Estimated by a model fitted to DFT

At the ML-estimated r2SCAN+rVV10 level, Mo$_{5}$Ge$_{3}$(101) [I4/mcm] grown on WC(11$\bar{2}$0) [P$\bar{6}$m2] shows an interfacial work of separation of 5.03 J/m^2.
At the ML-estimated r2SCAN+rVV10 level, NdTe(100) [Fm$\bar{3}$m] grown on NaYS$_{2}$(10$\bar{1}$4) [R$\bar{3}$m] (remark: this method failed a lab check: work of separation) shows an interfacial work of separation of 0.49 J/m^2.
According to ML-estimated r2SCAN+rVV10, the anti-rutile-structured Ti$_{2}$N(111)/RuAl(110) interface (remark: this method has passed no lab check, and failed one on pairs that react) has an interfacial work of separation of 3.66 J/m^2.
According to ML-estimated r2SCAN+rVV10, MgGeAs$_{2}$(001) [I$\bar{4}$2d] grown on GeS(100) [Pnma] has an interfacial work of separation of 0.47 J/m^2.
At the ML-estimated r2SCAN+rVV10 level, Fm-3m ZrN(100) on Fm-3m LuN(100) (remark: this method failed a lab check: work of separation) shows an interfacial work of separation of 3.65 J/m^2.
At the ML-estimated r2SCAN+rVV10 level, RhSi(110) [P2$_{1}$3] grown on Ti(10$\bar{1}$0) [P6$_{3}$/mmc] shows an interfacial work of separation of 4.3 J/m^2.
At the ML-estimated r2SCAN+rVV10 level, TiTe$_{2}$(0001) [P$\bar{3}$m1] grown on Ta$_{5}$Si$_{3}$(211) [I4/mcm] shows an interfacial work of separation of 1.4 J/m^2.
At the ML-estimated r2SCAN+rVV10 level, ErAs(100) [Fm$\bar{3}$m] grown on TiW(100) [Fd$\bar{3}$m] [bcc (100)] shows an interfacial work of separation of 2.36 J/m^2.
According to ML-estimated r2SCAN+rVV10, P21/m ZrS3(001) on R-3m KNdS2(10-14) has an interfacial work of separation of 0.34 J/m^2.
At the ML-estimated r2SCAN+rVV10 level, Li$_{2}$AgSb(100) [F$\bar{4}$3m] grown on Ge(100) [Fd$\bar{3}$m] shows an interfacial work of separation of 1.31 J/m^2.
According to ML-estimated r2SCAN+rVV10, MgAg(111) [Pm$\bar{3}$m] grown on TiSb$_{2}$(112) [I4/mcm] has an interfacial work of separation of 1.54 J/m^2.
At the ML-estimated r2SCAN+rVV10 level, Fm-3m Co2FeGa(100) on F-43m CdTe(100) (remark: this method failed a lab check: work of separation) shows an interfacial work of separation of 1.71 J/m^2.
At the ML-estimated r2SCAN+rVV10 level, Pt(110) [Fm$\bar{3}$m] grown on SrZn$_{2}$P$_{2}$(10$\bar{1}$1) [P$\bar{3}$m1] (remark: this method failed a lab check: work of separation) shows an interfacial work of separation of 2.78 J/m^2.
At the ML-estimated r2SCAN+rVV10 level, MgAg(100) [Pm$\bar{3}$m] grown on SiO$_{2}$(100) [I$\bar{4}$2d] (remark: this method failed a lab check: work of separation) shows an interfacial work of separation of 2.28 J/m^2.
According to ML-estimated r2SCAN+rVV10, NbIr$_{3}$(100) [Pm$\bar{3}$m] grown on ZrSiS(001) [P4/nmm] has an interfacial work of separation of 2.64 J/m^2.
According to ML-estimated r2SCAN+rVV10, Pm-3m LiTl(110) on P63/mmc Zn(0001) has an interfacial work of separation of 1.09 J/m^2.